Estimates for ideal, clean interfaces

When C54 RuAl2(111) on a wurtzite-stannite Cu2CdSiSe4(010) substrate is calculated with ML-r2SCAN+rVV10, the ideal work of separation is 1.15 J m-2. We ran ML-r2SCAN+rVV10 on Pm-3m FeNi3(111) on Pnma Ni2Si(101) and found that its ideal work of separation is 4.29 J m-2. We ran ML-r2SCAN+rVV10 on hexagonal TaS2(0001) on an oP10-CrB4(100) substrate and found that its ideal work of separation is 2.69 J m-2. We ran ML-r2SCAN+rVV10 on Pm-3m YMg(100) on P63mc ZnO(10-10) (remark: this method failed a lab check: work of separation) and found that its ideal work of separation is 2.46 J m-2. We ran ML-r2SCAN+rVV10 on rhombohedral perovskite LaCuO3(01-12) on a monoclinic AlNbO4(20-1) substrate (remark: this method failed a lab check: work of separation) and found that its ideal work of separation is 1.16 J m-2. We ran ML-r2SCAN+rVV10 on I4/mmm OsAl2(101) on Fm-3m KCl(110) and found that its ideal work of separation is 0.57 J m-2. We ran ML-r2SCAN+rVV10 on cubic Pd3Sn(100) on a spinel ZnRh2O4(100) substrate (remark: this method failed a lab check: work of separation) and found that its ideal work of separation is 1.98 J m-2. When rhombohedral KPrS2(10-14) on a cubic GeTe(110) substrate is calculated with ML-r2SCAN+rVV10, the ideal work of separation is 0.46 J m-2.